A fitted model's guesses for real and hypothetical materials (not simulated directly):

At the ML-r2SCAN level, the (001) face of MnNb4Si [P4/mcc] shows an E_ads of NH3 (r2SCAN) of -1.29 eV.
According to ML-r2SCAN, Ge3Ho2Ni [Fmmm] has a shear modulus of elasticity of 62 GPa.
At the ML-r2SCAN with HSE06 band edges level, HfC on Si(111), with segregated Y (remark: this method failed a lab check) shows an n-type Schottky barrier height of 0.29 eV.
According to ML-r2SCAN, AlAs4Ca4Li [R3] has a shear modulus of elasticity of 28.7 GPa.